A fitted model's guesses for real and hypothetical materials

Calculations on FeAl₇Nb₈O₃₂ in #6 with ML-DFT (r2SCAN) yield a C13 of 124 GPa.
Calculations on HfUS₆ in #6 with ML-r2SCAN+rVV10 and r2SCAN yield a largest longitudinal piezoelectric voltage constant of 24 mV m/N.
With ML-DFT (r2SCAN), we obtain for Ti₂ZnSiC₂Se₂ in #5 a largest gap in the vibrational density of states (VDOS) of 103 cm⁻¹.
With ML-DFT (r2SCAN), we obtain for La3Au4Ag4 in Immm an electrical resistivity times electron mean free path (ρ·λ) for transport along the best axis of 14.5 ×10⁻¹⁶ Ω m².
Calculations on La₈Bi₃PO₄ in #166 with ML-r2SCAN+rVV10 yield a transverse acoustic velocity of 2.28 km/s.
Calculations on VMnAgIr in #216 with ML-DFT (r2SCAN) yield a Pugh ratio (K/G) of 2.86.
Calculations on Ga2SeS2 in I41md with ML-r2SCAN+rVV10 and r2SCAN yield an absolute hydrostatic piezoelectric constant dh of 1.14 pC/N.
Calculations on Pd₈Bi₂Sb in #204 with ML-DFT (r2SCAN) yield a C44 of 28.8 GPa.
Calculations on Sc₂RuCuC in #123 with ML-DFT (r2SCAN) yield a daylight transmittance of a 10 nm film of 30.8 %.
Calculations on BaNpCuTe₃Se₉ in #4 with ML-r2SCAN+rVV10 shifted to the HSE06 gap yield a photon energy at which the direct absorption coefficient reaches 10 μm⁻¹ of 1.65 eV.
With ML-DFT (r2SCAN), we obtain for Cs₂Zn(SO₃)₂ in #1 a high-frequency edge of the phonon DOS of 1083 cm⁻¹.
With ML-r2SCAN with HSE06 band edges, we obtain for Hf on Y's site in BaY4Si5O17 in P21/m (in the growth that favours it most) (remark: further charges may be stable) an energy of formation for net charge -1 with the electron chemical potential at the VBM of 8.17 eV.